- CrO3 in Pnma: ML-r2SCAN+rVV10 bulk modulus 27 GPa
- triclinic YTmMgSc₂CS₅ in P1̄: ML-r²SCAN bulk modulus 88 GPa
- cubic La₄IrZn in F4̄3m: ML-r²SCAN bulk modulus 50 GPa
- orthorhombic Ca₂RhCuSn₄ in Amm2: ML-r²SCAN bulk modulus 66 GPa
- tetragonal Sr₂Pt₄AgGa₃ in P4̄m2: ML-r²SCAN bulk modulus 105 GPa
- Pu3Pt2Se8 in P1: ML-r²SCAN bulk modulus 51 GPa
- triclinic LiScMo₂O₈ in P1̄: ML-r2SCAN+U bulk modulus 65 GPa
- monoclinic ordered Mg₀.₈Cd₀.₂O in C2/m: ML-r²SCAN bulk modulus 161 GPa
- monoclinic Ba₂In₂Al in C2/m: ML-r²SCAN bulk modulus 29 GPa
- monoclinic ZnP₄O₁₁ in P2₁/c: ML-r²SCAN bulk modulus 40 GPa
- hexagonal Sr₃La₉Nd₂Cd₇ in P6₃/mmc: ML-r²SCAN bulk modulus 33 GPa
- La2Be2Fe4Ni in I4/m: ML-r²SCAN bulk modulus 83 GPa